Machine-learning estimates, not calculations

surrogate r2SCAN+rVV10 gives P-3m1 Pr2O2Se(01-11) on P4/nmm LaOCl(001) a work per unit area to separate the interface into two free surfaces of 0.55 J m⁻². surrogate r2SCAN+rVV10 predicts that P6_3/mmc technetium(10-11) with a P6_422 tantalum disilicide (10-10) overlayer has a work per unit area to separate the interface into two free surfaces of 4.93 J m⁻². surrogate r2SCAN+rVV10 predicts that Cmc2_1 Rb2Se3(110) with a Fm-3m sodium chloride (100) overlayer has a work per unit area to separate the interface into two free surfaces of 0.2 J m⁻². surrogate r2SCAN+rVV10 predicts that R-3m KDyS2(10-11) with a P4_2/mmc platinum(II) sulfide (110) overlayer has a work per unit area to separate the interface into two free surfaces of 1 J m⁻². surrogate r2SCAN+rVV10 predicts that P6_3/mmc Pt2B(0001) with a P-3m1 zirconium ditelluride (0001) overlayer has a work per unit area to separate the interface into two free surfaces of 1.28 J m⁻². surrogate r2SCAN+rVV10 gives R-3m copper aluminum oxide (01-12) with a P2_13 zirconium oxysulfide (100) overlayer a work per unit area to separate the interface into two free surfaces of 1.49 J m⁻². surrogate r2SCAN+rVV10 predicts that P-3m1 nickel ditelluride (0001) with a P-6m2 tungsten mononitride (10-10) overlayer has a work per unit area to separate the interface into two free surfaces of 0.49 J m⁻². surrogate r2SCAN+rVV10 predicts that Im-3m lithium(100) with a Fdd2 Y3Ge5(001) overlayer has a work per unit area to separate the interface into two free surfaces of 1.82 J m⁻².